Ba7Sr2Ga7Sn19Pd3 (space group P3), (0001) surface by ML-PBEsol => surface energy γ 0.62 J/m2
double perovskite Sr2GdSbO6 by ML-r²SCAN => shear modulus 72 GPa
junction between KTaO3 and LaAl0.75Y0.25O3, (001) orientation, at the in-plane lattice constant of SrZrO3 by an ML model of a dielectric-dependent hybrid + spin-orbit coupling (remark: this method failed a lab check) => electron barrier from KTaO3 into LaAl0.75Y0.25O3 2.44 eV
Ti12Al3Tl2Ni6Hg (space group C2) by ML-r²SCAN => shear modulus 58 GPa
LaNiC2 (space group Amm2), (111) facet by ML-r²SCAN => E_vac − EF 2.72 eV
YRhIn (space group Pnma) by ML-r²SCAN => average linear thermal expansion coefficient at 300 K 11.4 ×10⁻⁶ K⁻¹
Er3ZrTl3Se3S5 (space group P2_1) by ML-r²SCAN => shear modulus 23.9 GPa
amorphous B57Si29N14 at 1.877 g/cm³ by ML-r2SCAN+rVV10 (remark: a learned potential made the glass) => elastic modulus 117 GPa
RhSn on AlGaN2(000-1) by ML-r2SCAN with HSE06 band edges (remark: this method failed a lab check) => n-type SBH 2.63 eV
1L PdS2 on a NiAl(110) electrode by ML-r2SCAN+rVV10 => rigid work of separation 1.73 J/m2
CaLa3Cu4 (space group P4/mmm), (110) facet by ML-r²SCAN => surface energy γ 0.82 J/m2
MgCu₂B₆O₁₂ (space group P-1), Cu on the B site, optimal growth conditions for forming the defect by ML-r2SCAN with HSE06 band edges (remark: further charges may be stable) => formation energy with the Fermi level at midgap 2.09 eV
ordered Na2PdTe0.25S1.75 (space group Pm) by ML-r²SCAN => clamped-ion dielectric permittivity ε(∞) 6.41
KNaGdTaO5 (space group P4/nmm) by ML-r²SCAN => heat of formation -2.98 eV/atom
K-doped Ir at 450 K by ML-r²SCAN => grain boundary segregation free energy -2.13 eV
amorphous Si65Mg23B12 oxynitride with 48% N by ML-r2SCAN+rVV10 (remark: a learned potential made the glass) => elastic modulus 141 GPa